ML estimates for known or invented materials (not first-principles results):

ML-r2SCAN meta-GGA run on AlGe3N5 [Cm], neutral V(N), under nitrogen-rich conditions finished: formation enthalpy = 2.26 eV